# Machine-learning estimates for possibly hypothetical materials

Pt3AuBi8 (R-3), neutral Au vacancy, Au-rich chemical potentials | ML-r2SCAN meta-GGA | E_form: 0.9 eV
LuMo(PO4)3 (R-3) | ML-HSE06 hybrid DFT | estimated energy gap: 2.9 eV
titanium disulfide (R-3m), H at an interstitial site, at the chemical potential limit most favorable to the defect | ML-r2SCAN+rVV10 with HSE06 band edges (remark: further charges may be stable) | formation energy (E_F = E_g/2): 0.8 eV
BaCu2SiSe3S (P1) | ML-r2SCAN+rVV10 | estimated energy gap: 1.4 eV